Estimated by a model fitted to DFT

| crystal | theory | work of separation [J/m²] |
|---|---|---|
| cubic TmIn3(110)/monoclinic TaAs2(10-1) | estimated r²SCAN+rVV10 | 1.7 |
| cubic BaSnO3(110)/tetragonal AgLaOS(102) | estimated r²SCAN+rVV10 | 1.4 |
| trigonal ZrS2(0001)/trigonal GaAsO4(0001) | estimated r²SCAN+rVV10 | 0.5 |
| cubic YZn(111)/cubic MgPd(100) | estimated r²SCAN+rVV10 | 3.4 |
| P-4m2 InGaAs2(100) [zincblende (110)] on Ama2 Sr2SnS4(100) | estimated r²SCAN+rVV10 | 0.6 |
| Pm-3m LaPb3(111) on Fm-3m Pt(111) | estimated r²SCAN+rVV10 | 3.1 |
| cubic HoTl(111)/cubic TaIr3(111) | estimated r²SCAN+rVV10 | 3.5 |
| trigonal CaMg2As2(0001)/cubic CaF2(110) | estimated r²SCAN+rVV10 | 1 |